Task: estimate the ML-r2SCAN+rVV10 result for tetragonal TaP(001) on an orthorhombic ZnGeN2(120) substrate (remark: this method failed a lab check).
Answer: work of separation 3.8 J/m²

Q: What does an ML model of a learned potential give for amorphous As55Ge12S29Se4?
A: The density is 3.8 g/cm³.

Task: estimate the ML-r2SCAN meta-GGA result for the (101) Fe4Si5Ir6S5 surface [Ibam].
Answer: work function 5.0 eV

Task: estimate the ML-r2SCAN meta-GGA result for the (112) Al8V4Er surface [I4/mmm].
Answer: adsorption energy of NH3 by r2SCAN -1.2 eV